Estimates, from a fitted model

# ML-estimated Debye temperature θ_D [K]; ML-estimated thermal conductivity λ [W/(m K)]; ML-estimated mean atomic volume [Å³]; ML-estimated coefficient of thermal expansion [×10⁻⁶ K⁻¹]
La(RhPd)$_2$ is 262 31.5 17.81 11
LuIn$_{0.05}$B$_{1.95}$Os$_3$ is 335 10.9 13.22 6.4
Nd$_{0.89}$Y$_{0.11}$ is 161 9.3 33.8 13
MgP is 462 3.64 19.67 12
B$_{0.4}$Mn$_{2.66}$Rh$_5$Si$_{1.6}$ is 368 15.1 13.23 10
AgCo$_2$S$_2$ is 284 6.5 15.49 14
monoclinic La$_2$ScHCl$_6$ [No. 14] is 225 1.00 24.7 20
rhombohedral As$_{10}$Se$_3$ [No. 166] is 236 1.51 22.6 18
GeW$_3$ is 411 32.8 15.20 6.0
LaBaLiO$_4$ is 347 1.98 14.72 16
K$_6$CrSb$_5$Ag$_6$ is 170 0.89 30.2 30
Li$_{0.6}$Zr$_{0.4}$Rh$_2$Ga is 387 53 13.95 11
Li$_2$SiPd$_3$ is 270 36.0 13.48 16
Ca$_3$Fe$_2$O$_6$ is 474 4.66 12.43 12
Dy$_2$Co$_2$Si$_2$C is 396 8.4 15.45 10
K$_2$As$_3$Rh$_3$ is 221 13.7 22.4 22